Calculated results with some random noise added

[approximate r2SCAN] crystalline InGaZnO4, with Ga and Zn ordered in rows, mobile interstitial Ar in charge state 0: migration enthalpy (along [0 1 0]) = 0.89 eV
[approximate HSE06] Si in Fd-3m, H migration by the interstitial mechanism, diamond-cubic, charge -1: migration barrier (in all three dimensions) = 0.63 eV
[approximate r2SCAN] InP in F-43m, Ni_int in the +1 charge state, zinc-blende, unpaired electrons: 1: long-range migration barrier (in all three dimensions) = 0.61 eV
[approximate r2SCAN] rock-salt TiC, N(C) diffusing via V(C): rate-limiting migration barrier (in all three dimensions) = 4.15 eV
[approximate HSE06] orthorhombic YF3, C interstitial carrying total charge +4: migration barrier (along [0 1 0]) = 2.2 eV
[approximate r2SCAN] CdTe, Ca_Cd-V_Cd pair in the -2 charge state, zinc-blende: long-range migration barrier (in all three dimensions) = 0.83 eV
[approximate r2SCAN] tetragonal SrTiO3, interstitially diffusing Ta carrying total charge +5: migration barrier (in all three dimensions) = 3.18 eV
[approximate r2SCAN] TiSi2 in Fddd, Ni_Ti-V_Ti pair, C54: kinetic barrier to long-range diffusion (along [1 1 0]) = 3.6 eV
[approximate HSE06] ZnTe in F-43m, Cl hopping via vacancies, zinc-blende, on Te's site, paired with a vacancy of Te, charge +3 (remark: The guest and the vacancy have formal charges of one sign, so they may repel, and be kept together only by the definition; The lowest form's or the saddle's largest moves, in the smaller cell and then in HSE06, add up to over 0.8 Å, so HSE06's value is less sure): long-range migration barrier (in all three dimensions) = 1.39 eV
[approximate HSE06] zircon, ZrSiO4, Ta atom at an interstitial site with charge +2, unpaired electrons: 1: migration barrier (along [0 0 1]) = 0.23 eV
[approximate HSE06] TiO2, interstitial In with charge +3, anatase: kinetic barrier to long-range diffusion (in all three dimensions) = 0.55 eV
[approximate HSE06] CaF2 in Fm-3m, interstitially diffusing Ni with charge +2, fluorite-type, unpaired electrons: 2: energy barrier for diffusion (excluding formation) (in all three dimensions) = 1.61 eV
[approximate r2SCAN] rock-salt ZrN, interstitially diffusing B: long-range migration barrier (in all three dimensions) = 1.92 eV
[approximate r2SCAN] ZnSe, +3 state of the La interstitial, zinc-blende: diffusion barrier (in all three dimensions) = 0.33 eV
[approximate r2SCAN] ZrO2, interstitially diffusing Ag with charge +1, monoclinic: migration barrier (in all three dimensions) = 2.51 eV
[approximate r2SCAN] Ta in Im-3m, Nb_Ta-V_Ta pair, bcc: hopping barrier for long-range diffusion (in all three dimensions) = 0.62 eV